Predictions of a model fitted to DFT for materials that may not exist:

[ML-DFT (r2SCAN)] V3Pd6Pt2 in No. 2: plasma frequency = 2.20 eV
[ML-r2SCAN+U] CoFeF5·2H2O in Imma (remark: without LO-TO splitting): highest zone-center phonon frequency = 3715 cm⁻¹
[ML-DFT (r2SCAN)] K2Rb3CaBi2Sb3 in No. 31, (210) surface: surface energy = 0.25 J/m²
[ML-DFT (r2SCAN)] Ti9Ru15Ge8 in No. 38: shear modulus = 120 GPa
[ML-r2SCAN with HSE06 band edges] HfSiO4 (hafnium silicate) in No. 88, F dopant on an O site (FO), Δμ at the growth limit of lowest defect ΔHf (remark: further charges may be stable): formation energy with Fermi level in mid gap = -0.10 eV
[ML-DFT (r2SCAN)] amorphous 47.1In2O3-52.9MgO (mol%) (remark: a learned potential made the glass): static dielectric constant = 14.1
[ML-r2SCAN+rVV10] FrInSb in P-1: estimated band gap = 0.39 eV
[ML-DFT (r2SCAN)] InNi5As in No. 123, neutral vacant In site (VIn), indium chemical potential at its upper limit: formation energy = 2.36 eV
[ML-DFT (r2SCAN)] ZnBeTe2 in No. 122: electronic permittivity by r2SCAN = 7.34
[ML-HSE06 + spin-orbit coupling] GaAsSb (Sb fraction 0.1875)–Al0.5625Ga0.4375As0.4375Sb0.5625 heterointerface (substrate: GaAs(001)) (remark: this method failed a lab check): hole barrier from the first layer into the second = -0.18 eV
[ML-DFT (r2SCAN)] Y3Mg3AgZn2 in No. 189, (10-11) surface: surface energy = 1.17 J/m²
[ML-r2SCAN+rVV10] a-Ge20Se59S21 (remark: a learned potential made the glass): density = 3.72 g/cm³
[ML-DFT (r2SCAN)] Li2Pd3Sn2 in No. 127, neutral vacant Sn site (VSn), tin chemical potential at its upper limit: formation energy = 1.69 eV
[ML-r2SCAN+rVV10] MgTi2O5 (magnesium dititanate) in No. 12, (20-1) surface: ionization potential = 7.05 eV
[ML-r2SCAN+rVV10 with HSE06 band edges] P212121 BeO2H2(011) on P21/m V2O5(001): valence offset (film less substrate) = 0.97 eV
[ML-DFT (r2SCAN)] K3Hf15Co6S40 in No. 123: bulk modulus = 32.6 GPa